Surrogate-model predictions

[ML-predicted r²SCAN+rVV10] ZrNi3(10-11)/AlTaO4(010) interface (remark: this method failed a lab check: work of separation): work of separation = 2.32 J/m²